A fitted model's guesses for known or invented materials:

ML-r²SCAN+rVV10 with HSE06 band edges run on R-3m NaInS2(10-14) on R-3m GaGeTe(0001) finished: valence band offset of NaInS₂ with respect to GaGeTe = -1.33 eV
ML-r²SCAN with HSE06 band edges run on Ba3NiPdO6 [C2/m], O vacancy, in the growth that favours it most (remark: further charges may be stable) finished: defect formation energy at mid-gap = 1.26 eV
ML-HSE06 hybrid DFT run on (10-1) HfTi₂O₆ surface [#15], from the bulk band edges finished: ionization potential = 8.42 eV
ML-r²SCANh run on Ca2SiO4 [Pbca] finished: εs = 10.0
ML-HSE06 hybrid DFT run on TlRhCl₆ [#5] finished: estimated bandgap = 2.74 eV
ML-r²SCAN+rVV10 run on triclinic HfZrO₄(101) [baddeleyite (-101)] grown on Cu₂O(111) (remark: this method failed a lab check) finished: work of separation = 1.61 J m⁻²
ML-HSE06 hybrid DFT run on Ba₂ZrOSe₃ [#71], Ba-site K (remark: further charges may be stable) finished: acceptor level (0/-1) above Ev = 0.06 eV
ML-r2SCAN meta-GGA run on BaIrAgPd₂ [#140] finished: Drude plasma energy ħΩ_p = 3.16 eV
ML-r2SCAN meta-GGA run on non-crystalline Hf₀.₅₄Ti₀.₄₆Ox (remark: a learned potential made the glass) finished: static k value = 23.3
ML-r2SCAN meta-GGA run on boron in titanium at 650 K finished: grain-boundary segregation free energy ΔG_seg = -0.37 eV
ML-r²SCAN, quasi-harmonic to first order run on Sr₃₂La₁₅P₅Pd₃Au [#82] finished: average linear CTE at room temperature (r2SCAN) = 15.7 10⁻⁶/K
ML-r2SCAN meta-GGA run on GaAsSe3 [Cmc21] finished: hole effective mass mh* = 0.72 m0
ML-r²SCAN+rVV10 run on amorphous B44Si38P18 oxide (remark: a learned potential made the glass) finished: material density = 2.14 g/cm3
ML-r2SCAN meta-GGA run on iodine in cobalt at 400 K finished: grain-boundary segregation free energy ΔG_seg = -1.30 eV
ML-r²SCAN+rVV10 run on CaHI(001) grown on hexagonal GaN(10-10), fit 3 (remark: this method failed a lab check) finished: work of separation = 0.33 J m⁻²
ML-r2SCAN meta-GGA run on P dissolved in Co (hcp) at 650 K finished: grain-boundary segregation free energy ΔG_seg = -0.78 eV
ML-r²SCAN+rVV10 run on Co₂AlSi₂(0001) grown on SnO(001) (remark: this method failed a lab check) finished: work of separation = 0.85 J m⁻²
ML-RPBE run on (10-10) TlHf₄N₃ surface [#194] finished: adsorption energy of atomic hydrogen at the GGA-RPBE level = -0.63 eV
ML-r²SCAN+rVV10 run on BaWO₄(001)/Cr(110) interface (remark: this method failed a lab check) finished: work of separation = 1.29 J m⁻²
ML-HSE06 on a learned potential's paths run on AcN [Fm-3m], Ac migration by the interstitial mechanism, charge: 3, path: the easiest finished: migration barrier = 0.71 eV
ML-r2SCAN meta-GGA run on Ca₃Zn₂Ag₈Sb₂Pd₄ [#12] finished: estimated bandgap = 0.00 eV
ML-r²SCAN and HSE06 run on Pr₂Zn₂O₃S₂ [#139] finished: ion-clamped dielectric constant = 5.19
ML-r2SCAN meta-GGA run on SrNaU₂O₈ [#10] finished: bulk modulus K = 88 GPa
ML-r2SCAN meta-GGA run on LaV₂Ge₂Pt₂ [#65] finished: enthalpy of formation = -0.79 eV per atom
ML-r²SCAN+rVV10 with HSE06 band edges run on monolayer phosphorene on Ga(010) (remark: this method failed a lab check) finished: n-type Schottky barrier height = 0.56 eV
ML-r2SCAN meta-GGA run on Zn₂VSn [#166] finished: estimated bandgap = 0.00 eV
ML-r²SCAN+rVV10 run on (110) Sr₃PbSe₄ surface [#217] finished: surface energy γ = 0.69 J m⁻²
ML-r²SCAN+rVV10 run on (10-14) Au₄As₃ surface [#166] finished: workfunction = 4.98 eV
ML-r²SCAN+U and HSE06 run on NbV2AgF12 [P-1] finished: ion-clamped dielectric constant = 2.41
ML-r2SCAN meta-GGA run on Li₂LaAlTe₄ [#121] finished: εs = 16.0
ML-r2SCAN meta-GGA run on (201) V₅Ni₂Rh₅ surface [#12] finished: workfunction = 4.40 eV
ML-r²SCAN+rVV10 run on amorphous Sb53Si10P4Te33 (remark: a learned potential made the glass) finished: formation energy E_f = 0.08 eV per atom